These calculated values have been blurred a little, so none is exact.

When Sr on Hf's site next to Sr on Hf's site in HfZrO4 (Pc, an ordered alloy) (remark: Sr_Hf–Sr_Hf(-4) can rearrange into a lower defect) is treated with approximate HSE06, the transition level above valence band (-2/-4) is about 1.3 eV.
The approximate r2SCAN result for the lowest energy found relative to the nearest pair (charge +4, 4.93 Å apart) of a vacancy of O next to a vacancy of O in rhombohedral LaAlO3 (R-3c) is about 0.3 eV.
For WSSe monolayer (S side down) contacted by arsenic(0001), we find the approximate r2SCAN+rVV10 unrelaxed work of separation to be 0.44 J/m².
According to approximate HSE06, the energy relative to the main interface site (as an interstitial, in the interior of Ge) for the O interstitial at the interface between Si$_{0.5}$Ge$_{0.5}$ and the Ge(001) substrate (incorporated dose: 1.55x10^14 at/cm2) (remark: the alloy is an ordered stand-in) equals about 1.8 eV.
